crystal; space group; system; theory; result
LiScGeS4; Pnma; at 300 K; ML-r²SCAN+rVV10; isotopically pure lattice thermal conductivity 2.1 W/(m K)
Cr (110) deposited on SnO2 (110); -; -; ML-r²SCAN+rVV10 with HSE06 band edges; electron barrier -0.4 eV
potassium silver manganese fluoride (KAgMn2F8); Fm-3m; -; ML-HSE06 hybrid DFT; predicted band gap 2.1 eV
C30H24F6N8O8S2Zn; P-1; (01-1) surface; ML-r²SCAN+rVV10; ionization energy 5.9 eV